Sr(111) on Sn-ended SrSnO3(010) (orthorhombic perovskite structure)
functional: ML-r2SCAN+rVV10
remark: this method failed a lab check
work of separation: 3.00 J/m²

Ag(001) on Sn-ended SrSnO3(010) (orthorhombic perovskite structure)
functional: ML-r2SCAN+rVV10
remark: this method failed a lab check
work of separation: 1.27 J/m²

Pt(111) on TiSi(110) (FeB structure)
functional: ML-r2SCAN+rVV10
remark: this method failed a lab check
work of separation: 4.41 J/m²

lead fluoride (111) (fluorite type) covered by aluminum(111)
functional: ML-r2SCAN+rVV10
remark: this method failed a lab check
work of separation: 0.68 J/m²